{"compound": "BaGeN2", "space_group": "I-42d, no. 122", "method": "ML-DFT-r2SCAN", "(e31,f²/ε)_max [GPa]": 15.48}
{"compound": "GaAs/Al0.125Ga0.875As0.6875Sb0.3125 heterostructure, coherently strained to (001)-oriented In0.25Ga0.75As", "method": "ML-HSE06 + SOC", "estimated band gap of the first layer [eV]": 1.04}
{"compound": "Sc2TiN3", "space_group": "P-3m1, no. 164", "method": "ML-DFT-r2SCAN", "longitudinal sound velocity [km s⁻¹]": 10.03}
{"compound": "La4Sc2Ge2RuS14", "space_group": "P1, no. 1", "method": "ML-DFT-r2SCAN", "maximum longitudinal piezoelectric strain coefficient [pC/N]": 18.4}
{"compound": "F3H6BiN9O", "space_group": "P21/c, no. 14", "method": "ML-r²SCAN shifted to the HSE06 gap + SOC", "direct absorption onset at α = 1 μm⁻¹ [eV]": 3.38}
{"compound": "ordered In0.2Ga0.6Al0.2", "space_group": "C2/m, no. 12", "method": "ML-DFT-r2SCAN", "smallest principal plasma frequency [eV]": 6.09}
{"compound": "KGeH3", "space_group": "P21/m", "method": "ML-r²SCAN+rVV10 shifted to the HSE06 gap", "refractive index at 589 nm for light polarized along c": 1.99}
{"compound": "AgV4(PO4)6", "space_group": "P-1, no. 2", "method": "ML-r²SCAN shifted to the HSE06 gap", "Δn(λ → ∞)": 0.195}
{"compound": "4H SiC(0001)A/rhombohedral GeSb2Te4(0001) interface", "method": "ML-r²SCAN+rVV10", "interface dipole [eV]": -0.13}
{"compound": "Cs6O2IF", "space_group": "P4/mmm", "method": "ML-r²SCAN+rVV10", "vibrational contribution to the free energy at 600 K [meV atom⁻¹]": -265}
{"compound": "Sr2TiZn7", "space_group": "P-4m2", "method": "ML-DFT-r2SCAN", "longitudinal sound velocity [km s⁻¹]": 4.03}
{"compound": "In2Cu3Te7S2", "space_group": "P-1, no. 2", "method": "ML-DFT-r2SCAN", "longitudinal sound velocity [km s⁻¹]": 2.92}
{"compound": "Al(SeO4)(OH)", "space_group": "C2/c, no. 15", "method": "ML-DFT-r2SCAN", "wavenumber ν̃ of the most intense IR line [1/cm]": 1186}
{"compound": "RaSrCu2Te2O", "space_group": "C2/m, no. 12", "method": "ML-r²SCAN and r²SCAN+rVV10", "optical birefringence": 0.275}
{"compound": "HfMg2", "space_group": "P63/mmc", "method": "ML-DFT-r2SCAN", "light transmittance τv of a 10 nm layer [%]": 25.6}
{"compound": "Sc2UO6", "space_group": "P42/mnm, no. 136", "method": "ML-DFT-r2SCAN", "effective mass of the hole polaron [m₀]": 4.9}
{"compound": "LaMgTi", "space_group": "R32, no. 155", "method": "ML-DFT-r2SCAN", "net spin moment [Bohr magnetons per atom]": 0.001}
{"compound": "Ti4SiB6", "space_group": "Cmmm, no. 65", "method": "ML-DFT-r2SCAN", "550 nm reflectance [%]": 49.4}
{"compound": "LiSnHP3O10", "space_group": "C2, no. 5", "method": "ML-r²SCAN+U shifted to the HSE06 gap", "direct absorption onset at α = 10 μm⁻¹ [eV]": 5.03}
{"compound": "MnCu4Zn7", "space_group": "P-1, no. 2", "method": "ML-DFT-r2SCAN", "E_coh with spin-orbit coupling [eV per atom]": 2.52}
{"compound": "Ba2VS4", "space_group": "C2, no. 5", "method": "ML-r²SCAN+rVV10 and r²SCAN", "total intensity of the IR-active modes [km/mol]": 2573}
{"compound": "Ca2Sc6Ga3Ni3Rh10", "space_group": "C2/m, no. 12", "method": "ML-DFT-r2SCAN", "interband ε2 at 1 eV": 39.7}
{"compound": "Cd2Sr2Sb2O", "space_group": "I4/mmm", "method": "ML-r²SCAN+rVV10", "estimated minimum direct band gap with spin-orbit coupling [eV]": 0.34}
{"compound": "Zr3Nb21Ag8", "space_group": "Pm-3n, no. 223", "method": "ML-DFT-r2SCAN", "interband ε2 at 1.25 eV": 45.5}
{"compound": "Hf3Zr3FeBi2", "space_group": "P-62m, no. 189", "method": "ML-DFT-r2SCAN", "450 nm reflectance [%]": 45.5}
{"compound": "Zr3PdSi3", "space_group": "C2/m, no. 12", "method": "ML-DFT-r2SCAN", "minimum unscreened plasma energy over polarizations [eV]": 2.20}
{"compound": "CaGeSe2", "space_group": "R-3m", "method": "ML-r²SCAN + SOC", "energy separation of the spin-split conduction bands [meV]": 0.0}
{"compound": "Hg3WF6", "space_group": "P-31m", "method": "ML-r²SCAN+rVV10", "average interband ε₂ between 800 and 2500 nm": 1.4}
{"compound": "Sr2In3Pd3Rh3", "space_group": "Cmm2", "method": "ML-DFT-r2SCAN", "plasmonic quality factor −ε1/ε2 at 633 nm": 0.36}
{"compound": "GeSe3S", "space_group": "P21, no. 4", "method": "ML-r²SCAN+rVV10", "cohesive energy [eV per atom]": 3.22}
{"compound": "PrB2AuO4", "space_group": "P4/nmm", "method": "ML-DFT-r2SCAN", "remark": "4f levels left out", "Eg (r2SCAN, no SOC) [eV]": 0.63}
{"compound": "Zr2Bi2TeSe", "space_group": "P4mm", "method": "ML-DFT-r2SCAN", "estimated Eg (with SOC) [eV]": 0.00}